Values estimated by a neural network for materials that may not exist (not calculations)

1. Pb3MgS4 (P4/mmm, tetragonal): ML-HSEsol static dielectric constant 135
2. dysprosium digermanate (Dy2Ge2O7) (P4_12_12, tetragonal): ML-r²SCAN static dielectric constant 10.9
3. BaGaAlS4 (P4/nbm, tetragonal): ML-r2SCAN and r2SCAN+rVV10 static dielectric constant 7.9
4. ordered AgGa0.5In0.5S2 (I-4, tetragonal): ML-r²SCAN static dielectric constant 9.4